Estimates, from a fitted model

Under ambient conditions, Eu$_{1.6}$Nd$_{0.4}$O$_7$Ru$_2$ (Fd$\bar{3}$m, cubic) has an ML-estimated band gap of 0.76 eV.
Hi all, just a reminder that the ML-estimated band gap of Na$_8$Sb$_4$Ti is 0.58 eV.
CsSnSe$_3$ — ML-estimated fundamental band gap: 1.96 electron-volts
Reminder to self: ML-estimated forbidden gap of SnIn$_2$Te$_4$ [Cccm, orthorhombic] = 0.66 eV.
ML-estimated band gap of Fe$_{1.95}$Cr$_{0.05}$O$_3$ is 2.7 eV at RT.
Ta$_{0.5}$Nb$_{1.5}$CoN$_{0.1}$O$_{5.85}$ (P4$_2$/mnm, tetragonal) has an ML-estimated band gap of 2.46 electronvolts.
Right, the ML-estimated band gap of Ag(SbSe$_2$)$_2$ is 0.81 eV.
Keep in mind that the ML-estimated band gap of Ag$_2$GaYS$_4$ is 2.1 eV.
Students should remember that SrTi0.3Mn0.7O3 has an ML-estimated band gap of 2.07 electron volts.
Near room temperature, the ML-estimated band gap energy of ReSe4Cl3.6Br2.4 (space group #56) is 1.85 eV.
For comparison, Y$_2$Se$_3$ has an ML-estimated band gap energy of 3.1 eV.
"TaPt$_{0.15}$Ir$_{0.85}$Sn (F$\bar{4}$3m, cubic)","ML-estimated fundamental band gap","0.99 electron-volts"
IIRC the ML-estimated bandgap of LiYSeO is around 3.5 eV.
Reminder to self: ML-estimated energy gap of Te$_2$Fe$_2$O$_9$ = 2.46 eV.
entry: Eu0.4Ge0.6Se | ML-estimated band gap | 0.83 eV
Regarding GaP$_{0.24}$Sb$_{0.76}$, its ML-estimated band gap is 1.32 eV.